Rough figures, taken from calculations and perturbed at random.

At the approximate r2SCAN (VASP, relaxed, k points: 4) level, the change in electron Schottky barrier height for sample 19 of the contact of amorphous Ti0.50Si0.50 on silicon with Si replaced by Se at plane 1, site 1 (4 Si neighbours) is 0.1 eV.
Entry for Ga substituting for Si in atomic plane 4 of the interface between amorphous Ti0.50(Si,Ge)0.50 and Si0.5Ge0.5 (site 1, coordinated by 1 Ge and 3 Si, sample 4): approximate r2SCAN (VASP, relaxed) change in electron Schottky barrier height = about 0.51 eV.
The entry for substitutional Sb on Ge site 3 of plane 4, with 1 Ge and 3 Si nearest neighbors, in sample 6 of an amorphous Ti0.50(Si,Ge)0.50 contact to Si0.5Ge0.5 records the approximate r2SCAN (VASP, relaxed, spin orbit: False) change in electron Schottky barrier height as about -0.73 eV.
If approximate r2SCAN (VASP, relaxed) is used for a substitutional selenium impurity at the amorphous-Ti0.50Si0.50-on-Si contact (sample 11, atomic plane 1, Si site 3, first shell of 6 Ti and 2 Si), the resulting change in electron Schottky barrier height is 0.04 eV.
The approximate r2SCAN (VASP, relaxed) functional places the change in electron Schottky barrier height for an amorphous Ti0.50Si0.50 contact on Si (sample 1) with P in place of the Si atom at site 9 in the film (adjacent to 6 Ti and 3 Si) at 0.1 eV.
Approximate r2SCAN (VASP, relaxed) predicts the change in electron Schottky barrier height for Se substituting for Si in the amorphous Ti0.50(Si,Ge)0.50 contact film on Si0.5Ge0.5 (site 2 with 2 Ti, 1 Ge and 2 Si neighbors, wide sample 1) to be -0.11 eV.
Approximate r2SCAN (VASP, relaxed) puts the change in electron Schottky barrier height for B for Si in plane 3 (site 1, with 4 Si as neighbours) at a contact of amorphous Ti0.50Si0.50 on Si, sample 23 at about 0.52 eV.
Going by approximate HSE06 (Ansatz, unrelaxed), the change in electron Schottky barrier height for sample 7 of the contact of amorphous Ti0.50Si0.50 on silicon with Si replaced by B at plane 3, site 3 (4 Si neighbours) should be about 0.58 eV.
Question: For P for Si in plane 1 (site 5, with 1 Ti and 4 Si as neighbours) at a contact of amorphous Ti0.50Si0.50 on Si, wide sample 6, what is the change in electron Schottky barrier height in approximate r2SCAN (VASP, unrelaxed, cells: 2)? Answer: -0.1 eV.
For S for Si in plane 1 (site 3, with 6 Ti and 2 Si as neighbours) at a contact of amorphous Ti0.50Si0.50 on Si, sample 11, the change in electron Schottky barrier height at the approximate r2SCAN (VASP, unrelaxed, k points: 4) level of theory is about 0.0 eV.
As for an amorphous Ti0.50Si0.50 contact on Si (sample 11) with As in place of the Si atom at site 7 in the film (adjacent to 5 Ti and 3 Si), the change in electron Schottky barrier height with approximate r2SCAN (VASP, relaxed) comes out at about -0.04 eV.
For the change in electron Schottky barrier height of Sb for Si in plane 4 (site 6, with 4 Si as neighbours) at a contact of amorphous Ti0.50Si0.50 on Si, wide sample 6, approximate r2SCAN (VASP, relaxed, k points: 3, spin orbit: False) yields -0.3 eV.
